Machine-learning estimates, not calculations

Calculations on Fd-3m ZnAl2S4(100) on P4/mmm K2PtCl4(001) with surrogate r2SCAN+rVV10 yield a work of separation of 0.28 J/m².